Estimates from a network trained on simulations for real and hypothetical materials.

trigonal Ag$_2$Li$_4$PoTe$_2$ [P$\bar{3}$m1], evaluated at temperature T = 300 K
functional: ML-r2SCAN
median v$_g$ of heat-carrying phonons: 1.5 km/s

orthorhombic Co$_3$Nb$_2$S$_8$ [Pbam]
functional: ML-r2SCAN
DOS(E$_F$) (with SOC): 0.21 per eV per atom

monoclinic Ag$_2$Ga$_5$Zn$_4$ [C2/m]
functional: ML-r2SCAN
DOS(E$_F$) (with SOC): 0.28 per eV per atom

trigonal AgAu$_2$Co$_2$CuPd$_6$ [P$\bar{3}$m1]
functional: ML-r2SCAN
ε$_2$ at 3 eV excluding the intraband (Drude) term: 11

monoclinic C$_2$GeSiZr$_4$ [Cc]
functional: ML-r2SCAN
ε$_2$ at 0.75 eV excluding the intraband (Drude) term: 30

NbN(100) [Fm$\bar{3}$m]/CuInO$_2$(11$\bar{2}$0) [R$\bar{3}$m]
functional: ML-r2SCAN+rVV10
minimum interfacial distance: 2.0 Å

orthorhombic Hf$_3$N$_2$Ta [Cmcm]
functional: ML-r2SCAN
vibrational free energy F$_{vib}$ at T = 298 K: 9 meV per atom

Ca2AcVN [P42/mmc]
functional: ML-r2SCAN
resistivity–mean free path product along the worst axis: 54 ×10⁻¹⁶ Ω m²